These calculated values have been blurred a little, so none is exact

formula, symmetry, system, functional, ε(+1/0) − Ev [eV]
HfO2, Pca21, Al on Hf's site next to Zr on Hf's site, approximate DFT-HSE06, 0.46